# Neural-network predictions for real and hypothetical materials (not first-principles results)

According to ML-HSE, cesium rubidium thallium iodide (Cs2RbTl3I6) (C2/m, monoclinic) has a predicted band gap of 3.80 eV. According to ML-HSE, O_i in copper arsenate (P2_1/c, monoclinic) (remark: further charges may be stable) has a transition level above valence band (+1/0) of 1.01 eV. At the ML-RPBE level, the (001) face of magnesium rhodium germanide (Mg2RhGe5) (Cmcm, orthorhombic) shows an adsorption energy of N by RPBE of 0.49 eV. At the ML-r2SCAN+rVV10 level, thallium bismuth hafnium sulfide (Tl3Bi3HfS8) (R-3m, rhombohedral) shows an electron effective mass of 0.259 m_e. At the ML-r2SCAN with hybrid band edges level, an a-Zr0.8Sm0.2O1.9 gate dielectric on 4H-SiC (remark: a learned potential made the glass; this method failed a lab check; 4f levels left out) shows an electron barrier of 0.27 eV. According to ML-r2SCAN+rVV10, amorphous 73Al2O3·19.8WO3·7.2Ga2O3 (remark: a learned potential made the glass) has a density of 4.03 g/cm³. According to ML-r²SCAN, the Ir_Pu–Pu_Ir double antisite in cubic Laves phase Ir2Pu (charge: 0) has an energy to exchange two nearby atoms of 3.53 eV. According to ML-r2SCAN with HSE06 band edges, Co_Pd in palladium sulfide (P4_2/m, tetragonal) (in the growth that favours it most) (remark: further charges may be stable) has a formation energy with Fermi level in mid gap of 0.13 eV.